Properties predicted by machine learning for real and hypothetical materials (not simulated directly)

At the ML-DFT-HSE06 level, F on O's site in Cs3IO5 (Cmcm) (remark: further charges may be stable) shows a (−1/0) level relative to the valence band maximum of 2.4 eV.
According to ML-DFT-r2SCAN, ZrTi$_2$N (P$\bar{3}$) has a plasma energy ħω_p of 2.3 eV.
According to ML-r2SCAN+rVV10, Pt3Sn(111) on MoSi2(110) (molybdenum disilicide structure) (remark: this method failed a lab check) has a W$_{sep}$ of 3.5 J/m^2.
According to ML-DFT-r2SCAN, iron dissolved at low concentration in hafnium metal (P6/mmm) has a heat of solution ΔH$_{sol}$ from the pure element of 1.1 eV.
According to ML-r2SCAN+rVV10, Cs$_2$Zr$_7$CrI$_{18}$ (R$\bar{3}$) has an electron band mass of 6 m_0.
According to ML-DFT-HSE06, Na3Ca3SiP8 (Pnma) has a high-frequency relative permittivity of 6.8.
At the ML-DFT-HSE06 level, Bi$_4$CdSe$_7$ (P$\bar{3}$m1) shows a predicted band gap E$_g$ of 0.9 eV.
At the ML-r2SCAN+rVV10 level, amorphous Cu$_{48}$As$_6$Sb$_{28}$Se$_{18}$ (remark: a learned potential made the glass) shows a modulus of elasticity of 41 GPa.
According to ML-r2SCAN+rVV10 with HSE06 band edges, the rhombohedral Ba$_3$W$_2$O$_9$(01$\bar{1}$2)/cubic Dy$_2$O$_3$(110) interface (remark: 4f levels left out) has a valence band offset of Ba$_3$W$_2$O$_9$ with respect to Dy$_2$O$_3$ of -0.7 eV.
According to ML-DFT-r2SCAN, LaLi2AlSe4 (I-42m) has a predicted band gap E$_g$ of 2.1 eV.
At the ML-HSE06+SOC level, the Hg$_{0.625}$Cd$_{0.375}$S$_{0.3125}$Se$_{0.6875}$/ZnTe heterojunction, coherently strained to (110)-oriented Hg$_{0.625}$Mg$_{0.375}$Se (remark: this method failed a lab check) shows a conduction band offset of ZnTe with respect to Hg$_{0.625}$Cd$_{0.375}$S$_{0.3125}$Se$_{0.6875}$ of 1.7 eV.
According to ML-DFT-r2SCAN, BiRuSe$_4$ (P2$_1$/c) has a bulk modulus of 77 GPa.